Machine-learning estimates, not calculations

Q: What does ML-estimated HSE give for Fe on Al's site next to Na on Al's site in alpha-Al2O3 (space group R-3c)?
A: The binding energy (positive if they attract) (Fermi level at the valence band's top) is -0.3 eV.

Q: What does ML-predicted HSE give for copper substituting for gallium complexed with interstitial hydrogen in cubic gallium phosphide?
A: The binding energy (positive if they attract) (between neutral defects) is 2.57 eV.

Task: estimate the surrogate HSE result for gallium substituting for silicon complexed with interstitial oxygen in beta-silicon nitride.
Answer: binding energy (positive if they attract) (between neutral defects) 0.49 eV

Q: What does ML-predicted HSE give for gallium substituting for magnesium complexed with hafnium substituting for magnesium in MgO (magnesium oxide) (space group No. 225)?
A: The binding energy (positive if they attract) (Fermi level at mid-gap) is -0.71 eV.

Task: estimate the estimated HSE result for arsenic substituting for hafnium complexed with interstitial copper in monoclinic hafnium oxide (space group No. 14).
Answer: binding energy (positive if they attract) (As_Hf(-1) + Cu_i(-1) → As_Hf–Cu_i(-2)) 1.79 eV

Q: What does ML-estimated HSE give for Cl on C's site next to interstitial N in 4H-SiC (space group P63mc)?
A: The binding energy (positive if they attract) (Cl_C(0) + N_i(-1) → Cl_C–N_i(-1)) is 1.36 eV.

Q: What does ML-predicted HSE give for an oxygen-on-zirconium antisite defect complexed with interstitial sodium in monoclinic zirconia (space group No. 14)?
A: The binding energy (positive if they attract) (O_Zr(-4) + Na_i(0) → O_Zr–Na_i(-4)) is 2.35 eV.

Task: estimate the surrogate HSE result for tungsten substituting for molybdenum complexed with interstitial iron in molybdenite (molybdenum disulfide) (space group No. 194).
Answer: binding energy (positive if they attract) (between neutral defects) -0.05 eV

Task: estimate the surrogate HSE result for In on Sn's site next to Te on O's site in rutile SnO2 (space group P42/mnm).
Answer: binding energy (positive if they attract) (In_Sn(-1) + Te_O(+6) → In_Sn–Te_O(+5)) 3.12 eV

Task: estimate the ML-estimated HSE result for carbon substituting for arsenic complexed with sulfur substituting for arsenic in cubic aluminum arsenide.
Answer: binding energy (positive if they attract) (C_As(-1) + S_As(+1) → C_As–S_As(0)) 0.36 eV

Task: estimate the surrogate HSE result for carbon substituting for gallium complexed with interstitial cobalt in wurtzite gallium nitride.
Answer: binding energy (positive if they attract) (Fermi level at the conduction band's bottom) 1.58 eV

Q: What does estimated HSE give for Ca on Cu's site next to Sn on Cu's site in Cu2O (space group Pn-3m)?
A: The binding energy (positive if they attract) (Ca_Cu(+1) + Sn_Cu(-1) → Ca_Cu–Sn_Cu(0)) is 0.8 eV.

Q: What does estimated HSE give for phosphorus substituting for lanthanum complexed with silicon substituting for lanthanum in hexagonal lanthanum oxide (space group No. 164)?
A: The binding energy (positive if they attract) (between neutral defects) is 0.88 eV.

Task: estimate the ML-predicted HSE result for tin substituting for zirconium complexed with tungsten substituting for silicon in ZrSiO4 (zirconium silicate) (space group No. 141).
Answer: binding energy (positive if they attract) (Sn_Zr(0) + W_Si(0) → Sn_Zr–W_Si(0)) 0.33 eV

Task: estimate the surrogate HSE result for scandium substituting for hafnium complexed with interstitial fluorine in HfZrO4 (HZO) (space group No. 7) (ordered alloy structure).
Answer: binding energy (positive if they attract) (Sc_Hf(-1) + F_i(-1) → Sc_Hf–F_i(-2)) 0.03 eV

Task: estimate the ML-estimated HSE result for carbon substituting for indium complexed with interstitial vanadium in bixbyite indium oxide (space group No. 206).
Answer: binding energy (positive if they attract) (C_In(+1) + vanadium_i(+3) → C_In–vanadium_i(+4)) 0.66 eV

Q: What does ML-predicted HSE give for carbon substituting for yttrium complexed with interstitial hydrogen in cubic yttrium oxide?
A: The binding energy (positive if they attract) (C_Y(+2) + H_i(+1) → C_Y–H_i(+3)) is 0.59 eV.

Task: estimate the ML-HSE result for Zn on Si's site next to interstitial F in alpha-quartz SiO2 (space group P3221).
Answer: binding energy (positive if they attract) (between neutral defects) 1.4 eV

Q: What does surrogate HSE give for C on Ga's site next to Si on Ga's site in β-Ga2O3 (space group C2/m)?
A: The binding energy (positive if they attract) (between neutral defects) is 0.33 eV.

Q: What does ML-HSE give for silver at a substitutional site complexed with boron at a substitutional site in c-silicon?
A: The binding energy (positive if they attract) (Ag_Si(+1) + B_Si(-1) + h⁺ → Ag_Si–B_Si(+1)) is 0.73 eV.

Q: What does estimated HSE give for nitrogen at a substitutional site complexed with interstitial nitrogen in diamond (carbon)?
A: The binding energy (positive if they attract) (N_C(0) + N_i(-1) → N_C–N_i(-1)) is 2.66 eV.

Q: What does ML-predicted HSE give for Ga on P's site next to a vacancy of P in zinc-blende InP (space group F-43m)?
A: The binding energy (positive if they attract) (Ga_P(-2) + v_P(+1) → Ga_P–v_P(-1)) is 0.93 eV.

Q: What does ML-HSE give for zinc at a substitutional site complexed with interstitial lithium in diamond-cubic germanium (space group No. 227)?
A: The binding energy (positive if they attract) (Zn_Ge(-2) + Li_i(+1) → Zn_Ge–Li_i(-1)) is 0.71 eV.

Task: estimate the surrogate HSE result for silicon substituting for tungsten complexed with zirconium substituting for tungsten in 2H-tungsten disulfide.
Answer: binding energy (positive if they attract) (Fermi level at mid-gap) -0.13 eV